# Estimates from a network trained on simulations for real and hypothetical materials (not first-principles results)

compound  symmetry  case  theory  remark  result
Sr2CdCoF12  P-31c  -  ML-r²SCAN+U  -  log-log slope of magnetic moment versus volume 0.10
tetragonal Mg4V3Zn8Cu9  P4/mmm, No. 123  -  ML-r²SCAN  -  resistivity–mean free path product along the worst axis 39.0 ×10⁻¹⁶ Ω m²
Sn (100)/Zr-ended SrZrO3 (010) interface  -  -  ML-r²SCAN+rVV10  this method failed a lab check  θc 82 °
monoclinic Ac2ZnTiO6  P2_1/c, No. 14  absolute temperature 300 K  ML-r²SCAN  -  frequency ω at which the normalized cumulative κL reaches 90% 235 cm^-1
Zr2PtIr2CuAl2  P312  -  ML-r²SCAN  -  minimum plasma energy ħω_p 3.08 eV
tetragonal Sr6Mg4Zn2Si3Ge3  P4mm, No. 99  -  ML-r²SCAN  -  E_ZPE 28.9 meV/atom
MnInMoO6  P21/m  -  ML-HSE06  -  birefringence magnitude 0.270
MnCo5Ga4  R-3m  -  ML-r²SCAN  -  Im ε_inter at ħω = 3 eV 13.6
hexagonal Hf6BeSi2  P-62m, No. 189  -  ML-r²SCAN  -  reflectance (λ = 450 nm) 47.4 %
amorphous Al80Bi20 oxide  -  -  ML-r²SCAN+rVV10  a learned potential made the glass  average coordination number of the cations 4.71
orthorhombic NbVIn  Imma, No. 74  -  ML-r²SCAN  -  stiffness matrix element C12 87 GPa
tetragonal Sr2Pb2SmLi3O8  P4/mmm, No. 123  -  ML-r²SCAN  -  effective hole mass for density of states calculations 2.67 m0